LaRaO3 (lanthanum radium oxide) in Cmme was studied in ML-r²SCAN+U, where its bulk modulus K equals 87 GPa.
intermetallic Hf40Ti7Sn21 in P-31m was studied in ML-r2SCAN, where its bulk modulus K equals 120 GPa.
Ta3Ge in Cmcm was studied in ML-r2SCAN, where its bulk modulus K equals 211 GPa.
Within ML-r2SCAN, Hf2V6SiPt2Au3 in P-3m1 is found to have a bulk modulus K of 161 GPa.
Ag2GaTe3 (silver gallium telluride) in Cc was studied in ML-r2SCAN, where its bulk modulus K equals 46.0 GPa.
ordered Rb0.5Li0.5CuCl2 in I222 was studied in ML-r²SCAN+rVV10, where its bulk modulus K equals 18.1 GPa.
Within ML-r2SCAN, Mg9AlSiAs7 in R3m is found to have a bulk modulus K of 56 GPa.
intermetallic MgCu8In3 in P3m1 was studied in ML-r2SCAN, where its bulk modulus K equals 114 GPa.
Ni5AlP (nickel aluminum phosphide) in P4/mmm was studied in ML-r2SCAN, where its bulk modulus K equals 207 GPa.
Nb2PdS5 (niobium palladium sulfide) in C2/m was studied in ML-r²SCAN+rVV10, where its bulk modulus K equals 53 GPa.
BaMgTa6BeO18 in Amm2 was studied in ML-r²SCAN+rVV10, where its bulk modulus K equals 201 GPa.
Within ML-r2SCAN, ZrTi2N (zirconium titanium nitride) in P-3m1 is found to have a bulk modulus K of 150 GPa.